compound & space group & case & theory & remark & result \\
\hline
Ta7TiV3O25 & P2/c & - & ML-r2SCAN+U & - & B0 209 GPa \\
Rb2Cd2O3 & C2/m & - & ML-r2SCAN & - & E_f -1.23 eV/atom \\
Zn0.8125Mg0.1875Se0.1875Te0.8125/Al0.5625Ga0.4375As0.375Sb0.625 (substrate: InP(001)) & - & - & ML-HSE06 + SOC & this method failed a lab check & conduction band offset of the second layer with respect to the first layer -0.04 eV \\
In0.8125Ga0.1875As0.625P0.375/InGaAs (In fraction 0.625) (substrate: InP(001)) & - & - & ML-HSE06 + SOC & this method failed a lab check & conduction band offset of the second layer with respect to the first layer -0.13 eV \\
Nb4As3Te2 & R3m & (11-20) surface & ML-RPBE & - & E_ads of CO (RPBE) -1.54 eV \\
CuZn(110)/Ti-terminated Ti5Si3(0001) & - & - & ML-r2SCAN+rVV10 & this method failed a lab check & interfacial cleavage energy 3.03 J m⁻² \\
CaTi9Ge2O20 & P3112 & migration of the oxygen vacancy, ion charge: -2, path: the easiest & ML-HSE06 on a learned potential's paths & - & migration energy barrier 0.91 eV \\
Sr2ScGaO5 & Ima2 & Va_Ga defect, growth conditions giving the lowest defect formation energy & ML-r2SCAN with HSE06 band edges & further charges may be stable & ΔHf (EF = E_VBM + Eg/2) 1.51 eV \\
MgZnSn2As4 & I-4 & - & ML-PBEsol & - & predicted VBM–CBM gap 0.16 eV \\
TiAu2Sn3 & C2/m & - & ML-r2SCAN & - & plasma frequency ωp 3.08 eV \\
Sc6MgHf2 & P-6m2 & - & ML-r2SCAN & - & predicted VBM–CBM gap 0.00 eV \\
AlSb/InGaAs (In fraction 0.9375) (substrate: In0.625Al0.375As(001)) & - & - & ML-HSE06 + SOC & this method failed a lab check & conduction band offset of the second layer with respect to the first layer -1.12 eV \\